Crystal & Space group & System & Method & Remark & Result \\
\hline
C5H5AgClN3O3 & P2_12_12 & oxygen-site fluorine (F_O) & ML-DD-RSH-CAM & further charges may be stable & trap level E_t − E_v (+/0) 1.2 eV \\
RuMnP8F24 & R3m & - & ML-G0W0 with spin-orbit coupling & - & estimated VBM–CBM gap 5.0 eV \\
AlAg2Te3(20-1) surface & C2/m & - & ML-r2SCAN+rVV10 & - & surface energy γ 0.3 J/m^2 \\
MoRbSbO6 & P4_1 & - & ML-DFT-r2SCAN & - & rigidity modulus 59 GPa \\
AgCrTi & P4/nmm & - & ML-DFT-r2SCAN & - & formation enthalpy 0.0 eV atom⁻¹ \\
FeYGe(0001) surface & P6_3/mmc & - & ML-DFT-r2SCAN & - & surface energy γ 1.5 J/m^2 \\
Cmcm TaB(001) on Fm-3m MgO(100), fit 2 & - & - & ML-r2SCAN+rVV10 with HSE06 band edges & this method failed a lab check & φ_Bn 2.5 eV \\
C9H11N3O2 & Ibam & - & ML-r2SCAN+rVV10 & - & K_0 16 GPa \\
CeSO7Te & P2_1/c & - & ML-DFT-HSE06 & - & estimated VBM–CBM gap 2.8 eV \\
Mo(Cl) alloy at 600 K & - & - & ML-DFT-r2SCAN & - & grain boundary segregation free energy -2.2 eV \\
a-Ge0.32As0.09Sb0.05Te0.54 & - & - & ML-DFT-r2SCAN & a learned potential made the glass & static dielectric constant 28 \\
bilayer HfTe3 & - & - & ML-r2SCAN+rVV10 & this method failed a lab check & work of adhesion (W_ad) 0.38 J/m^2 \\
Ag10Pd2Ca & Fmmm & - & ML-DFT-r2SCAN & - & K_0 97 GPa \\
TiK2TeSe2(100) surface & Cmcm & from the bulk band edges & ML-r2SCAN+rVV10 & - & E_vac − E_VBM 4.2 eV \\
a-Al0.48Ti0.38Y0.14O1.69 & - & - & ML-r2SCAN+rVV10 & a learned potential made the glass & Young modulus 135 GPa \\
Cu2Sr4O7 & P2_1/c & strontium-site lithium (Li_Sr) & ML-DFT-HSE06 & further charges may be stable & trap level E_t − E_v (+/0) 0.3 eV \\
SrMnO3 (strontium manganite) & R-3m & (10-14) surface, from the bulk band edges & ML-DFT-HSE06 & - & E_vac − E_VBM 7.2 eV \\
Ni2Ba3O6 & C2/m & - & ML-r2SCAN+U and HSE06 & - & static k value 15 \\
a-Ge0.24Si0.07Sb0.14Te0.3S0.25 & - & - & ML-DFT-HSE06 & a learned potential made the glass & estimated electronic gap not counting tail states 1.7 eV \\
Cu3Y8LiP4O8 & Aem2 & P_i diffusion, ion charge: 2, path: the easiest & ML-HSE06 on a learned potential's paths & - & migration energy 0.8 eV \\
monolayer BiOCl on PtTe & - & - & ML-r2SCAN+rVV10 with HSE06 band edges & this method failed a lab check & φ_Bn 0.1 eV \\
SrB2O4 (strontium metaborate) & Pbcn & strontium-site samarium (Sm_Sr) & ML-r2SCAN with HSE06 band edges & further charges may be stable; 4f levels left out & trap level E_t − E_v (+/0) 5.6 eV \\
CsBaP & P-1 & - & ML-DFT-r2SCAN & - & CBM effective mass 0.4 m₀ \\
Be2Si2AsP3 & C2 & beryllium-site indium (In_Be) & ML-DFT-HSE06 & further charges may be stable & trap level E_t − E_v (+/0) 1.7 eV \\